Neural-network predictions for materials that may not exist (not simulated directly):

[ML-DFT (r2SCAN)] cubic vanadium molybdenum carbide VMo₃C₃ (Pm3̄m): elastic shear modulus = 199 GPa
[ML-r2SCAN with hybrid band edges] a-Nb₀.₇Si₀.₃O₂.₃₅/GaN interface (remark: a learned potential made the glass; this method failed a lab check): conduction band discontinuity (Nb₀.₇Si₀.₃O₂.₃₅ relative to GaN) = 1.0 eV
[ML-r2SCAN with HSE06 band edges] ZrZn2 on CdSe(0001) (remark: this method failed a lab check): n-type Schottky barrier = -0.5 eV
[ML-r2SCAN+rVV10] La (001) deposited on brookite-type TiO₂ (001) (remark: this method failed a lab check): reversible work per unit area to separate the interface into two free surfaces = 2.5 J/m2
[ML-DFT (r2SCAN)] orthorhombic scandium hafnium nitride Sc₂Hf₃N₄(0 1 0) surface (Immm): E_vac − E_F = 2.7 eV
[ML-DFT (r2SCAN)] orthorhombic Nd₂RhGeGa₄ (Amm2): free-carrier plasma frequency = 3.7 eV
[ML-r2SCAN with HSE06 band edges] monoclinic Bi₇Si₈BO₂₈ (C2), missing B atom (v_B), in the growth that favours it most (remark: further charges may be stable): formation energy ΔE_f with the Fermi level at the center of the bandgap = 1.8 eV
[ML-DFT (r2SCAN)] amorphous Al60La33Si7 oxide (remark: a learned potential made the glass): ΔE_f = -3.3 eV per atom
[ML-r2SCAN+rVV10 with HSE06 band edges] Fm-3m BaS(100) on P3121 BaZnO2(01-12): valence band offset ΔE_v (positive if lower in BaZnO₂) = 0.6 eV
[ML-r2SCAN+rVV10] PbI₂ (0001) [4H polytype]/GdNbO₄ (010) (remark: this method failed a lab check): work per unit area to separate the interface into two free surfaces = 0.3 J/m2
[ML-r2SCAN with HSE06 band edges] YPtSb (F-43m), Se on Sb's site (remark: further charges may be stable): charge-state transition level (+1/0) referenced to the VBM = 0.7 eV
[ML-r2SCAN+rVV10] monoclinic magnesium nickel oxide Mg₄NiO₅(1 1 1̄) surface (C2/m): surface energy per unit area = 1.4 J/m2
[ML-DFT (r2SCAN)] orthorhombic Ba₄AlSbO₈ (Cmmm): hole effective mass = 2.5 m0
[ML-DFT (PBEsol)] triclinic Sr₄Hf₃MoSN₈ (P1̄): formation enthalpy = -1.4 eV per atom
[ML-r2SCAN+rVV10 with HSE06 band edges] TiTe₂ contact to monolayer arsenene (remark: this method failed a lab check): n-type Schottky barrier = 1.3 eV
[ML-hybrid DFT (HSE06)] CaHf2SnS6 (C2/m): predicted band gap = 1.8 eV
[ML-r2SCAN+rVV10] monoclinic bismuth nickel sulfide Bi₂Ni₂S₅(0 0 1) surface (C2/m): ionisation energy = 5.1 eV
[ML-DFT (r2SCAN)] cubic Ba₈Pb₂Sn₃Sb₃S₂₄(1 1 0) surface (Pm3̄m): surface energy per unit area = 0.4 J/m2
[ML-DFT (r2SCAN)] monoclinic rubidium titanium oxide Rb₂TiO₃ (C2/m): formation enthalpy = -2.6 eV per atom
[ML-DFT (r2SCAN)] TiTaWIn (Pmmm): elastic shear modulus = 78 GPa
[ML-r2SCAN+rVV10 with HSE06 band edges] Ni (001) deposited on BaO (001): n-type Schottky barrier = 1.1 eV
[ML-r2SCAN+rVV10] amorphous Si–Al–Ga–Zn–O (24.2 at.% Si, 5.3 at.% Al, 4.3 at.% Ga, 1.8 at.% Zn and 64.5 at.% O) (remark: a learned potential made the glass): density ρ = 2.6 g/cm3
[ML-hybrid DFT (HSE06)] trigonal Ba₂Zn₂O₂SeS (P3m1): ion-clamped dielectric constant = 4.5
[ML-DFT (r2SCAN)] amorphous Co79Mg16Si5 (remark: a learned potential made the glass; the modulus is about 15% above a fully relaxed glass's): Young's modulus = 126 GPa